| Compound | Space group | Theory | Predicted electronic band gap [eV] |
|---|---|---|---|
| Ba2CaGa2H2O5 | P21212 | ML-hybrid DFT (HSE06) | 5.31 |